Compound  Symmetry  Case  Method  Remark  Result
Ca<sub>3</sub>Mg<sub>4</sub>Ga<sub>12</sub>C<sub>14</sub>  P2/m  -  ML-r²SCAN  -  estimated band gap 0.06 eV
Ga(010)–Li-terminated γ-LiAlO2-type LiAlO<sub>2</sub>(101) interface  -  -  ML-r2SCAN+rVV10 with HSE06 band edges  -  electron barrier 2.69 eV
CsAg2Te2  I4/mmm  (102) surface  ML-r2SCAN+rVV10  -  work function 4.40 eV
Zn<sub>4</sub>Ta<sub>2</sub>O<sub>9</sub>  P-3c1  migration of the Zn vacancy, ion charge: 2, path: the easiest  ML-HSE06 on a learned potential's paths  -  migration barrier 0.70 eV
Sr<sub>5</sub>Al<sub>18</sub>In<sub>2</sub>As<sub>2</sub>Pt<sub>6</sub>  P1  -  ML-r²SCAN  -  phonon-limited resistivity at 300 K 30.1 μΩ cm
β-Ga<sub>2</sub>O<sub>3</sub>(100) covered by V<sub>3</sub>Sn  -  -  ML-r2SCAN with HSE06 band edges  this method failed a lab check  electron barrier 0.39 eV
BaO<sub>2</sub>(001)/Rb<sub>2</sub>S(110) heterojunction  -  -  ML-r2SCAN+rVV10 with HSE06 band edges  -  valence offset (film less substrate) -0.99 eV
C<sub>13</sub>H<sub>10</sub>BrNO  P2<sub>1</sub>  -  ML-r2SCAN+rVV10  -  estimated band gap 3.06 eV
Ta(110)–wurtzite-type AlN(10−10) interface  -  -  ML-r2SCAN+rVV10  this method failed a lab check  work of separation 3.13 J/m²
TaTeS  P-3m1  -  ML-r²SCAN  -  phonon-limited resistivity at 300 K 155 μΩ cm
HgGa2GeAs4  Pmn21  (101) surface  ML-r²SCAN  -  surface energy 0.53 J/m2
Sn<sub>3</sub>P<sub>4</sub>  I-42m  (001) slab  ML-r²SCAN  -  ionization energy 5.35 eV
LaAg2Ru  Pmmn  -  ML-r²SCAN  -  estimated band gap 0.00 eV
rubidium hexafluoroiridate(V) (RbIrF<sub>6</sub>)  R-3m  -  ML-r²SCAN  -  estimated band gap 0.51 eV
Zr<sub>3</sub>Zn<sub>2</sub>Ga  Cmmm  -  ML-GGA-PBEsol  -  energy of formation -0.36 eV/atom
W<sub>2</sub>MoSe<sub>6</sub>  P-6m2  -  ML-HSE  -  electronic permittivity 11.4